At the ML-DFT (r2SCAN) level, LaNi2Si2 (I4/mmm, tetragonal) shows a vib. free energy (100 K) of 34.1 meV per atom.
According to ML-DFT (r2SCAN), Ca3InRuIrO9 (P63mc, hexagonal) has a vib. free energy (100 K) of 59.8 meV per atom.
At the ML-r2SCAN+rVV10 level, Hg6H16Br4Ag2N2 (P21/c, monoclinic) shows a vib. free energy (100 K) of 146.2 meV per atom.
At the ML-DFT (r2SCAN) level, ZrRhIn (F-43m, cubic) shows a vib. free energy (100 K) of 21.1 meV per atom.
According to ML-DFT (r2SCAN), Sr10RaRu4O20 (I4/m, tetragonal) has a vib. free energy (100 K) of 50.2 meV per atom.
According to ML-DFT (r2SCAN), IrInB (P21/c, monoclinic) has a vib. free energy (100 K) of 45.1 meV per atom.
According to ML-DFT (r2SCAN), BaAgAl9O15 (R3c, rhombohedral) has a vib. free energy (100 K) of 84.2 meV per atom.
At the ML-r2SCAN+rVV10 level, Cs2CuI3 (Pnma, orthorhombic) shows a vib. free energy (100 K) of -1.7 meV per atom.
At the ML-r2SCAN+rVV10 level, CaY4I5N2Cl3 (P-1, triclinic) shows a vib. free energy (100 K) of 26.6 meV per atom.
At the ML-DFT (r2SCAN) level, Hf5Te4 (I4/m, tetragonal) shows a vib. free energy (100 K) of 15.7 meV per atom.
According to ML-r2SCAN+rVV10, CsBaBi (P-62m, hexagonal) has a vib. free energy (100 K) of -4.0 meV per atom.
At the ML-r2SCAN+rVV10 level, SnHN (P4/nmm, tetragonal) shows a vib. free energy (100 K) of 127.2 meV per atom.
According to ML-DFT (r2SCAN), BeMoN2 (P63/mmc, hexagonal) has a vib. free energy (100 K) of 95.1 meV per atom.
At the ML-r2SCAN+rVV10 level, Ba2SbCl (R-3m, rhombohedral) shows a vib. free energy (100 K) of 6.9 meV per atom.
According to ML-DFT (r2SCAN), Ba2CuO2Cl2 (I4/mmm) has a vib. free energy (100 K) of 32.0 meV per atom.
According to ML-r2SCAN+rVV10, Mg3CuS4 (Pmn21, orthorhombic) has a vib. free energy (100 K) of 39.1 meV per atom.
At the ML-r2SCAN+rVV10 level, tetragonal NaAlH4 shows a vib. free energy (100 K) of 139.9 meV per atom.
According to ML-DFT (r2SCAN), ZnGaAlO4 (Imma, orthorhombic) has a vib. free energy (100 K) of 75.9 meV per atom.
According to ML-DFT (r2SCAN), Na3LaO3 (I-43m) has a vib. free energy (100 K) of 42.4 meV per atom.
According to ML-DFT (r2SCAN), Ba2AuP (Fm-3m, cubic) has a vib. free energy (100 K) of 5.6 meV per atom.
According to ML-r2SCAN+rVV10, Sb16Se21S3 (Pnma, orthorhombic) has a vib. free energy (100 K) of 14.5 meV per atom.
At the ML-DFT (r2SCAN) level, Ra2ZnSbSe6 (R-3m, rhombohedral) shows a vib. free energy (100 K) of 9.5 meV per atom.
According to ML-DFT (r2SCAN), LiMgAlP2 (I-4, tetragonal) has a vib. free energy (100 K) of 51.3 meV per atom.
According to ML-r2SCAN+rVV10, CuGaS2 (I-42d, tetragonal) has a vib. free energy (100 K) of 37.1 meV per atom.